Compound & Symmetry & Functional & Result \\
\hline
Rb3Ir2Br9 & P-3m1 & ML-r2SCAN and r2SCAN+rVV10 & electronic permittivity 3.93 \\
KZnAlTe3 & Cm & ML-r2SCAN and r2SCAN+rVV10 & electronic permittivity 6.03 \\
Al3Au5Fe2Mn5O20 & P2/c, monoclinic & ML-PBEsol+U & electronic permittivity 7.90 \\
Se4Te2W3 & Cm, monoclinic & ML-r2SCAN and r2SCAN+rVV10 & electronic permittivity 12.4 \\
Bi4CdMnS8 & Cm, monoclinic & ML-r2SCAN+rVV10 and PBEsol+U & electronic permittivity 11.8 \\
As4Ca8OTe & P21, monoclinic & ML-HSE06 & electronic permittivity 6.88 \\
LuMo5ReS6Se2 & P1, triclinic & ML-r2SCAN and HSE06 & electronic permittivity 11.6 \\
AgAsLiNO6 & R3c, rhombohedral & ML-r2SCANh & electronic permittivity 3.21 \\
BaF4Sr & P4/mmm, tetragonal & ML-r2SCAN & electronic permittivity 2.21 \\
Mg2Fe2O5 & R3 & ML-r2SCAN+U and HSE06 & electronic permittivity 4.28 \\
GeN2O4 & C2/c, monoclinic & ML-HSE06 & electronic permittivity 2.78 \\
AgMgPSe4 & I-4, tetragonal & ML-r2SCAN & electronic permittivity by r2SCAN 5.94 \\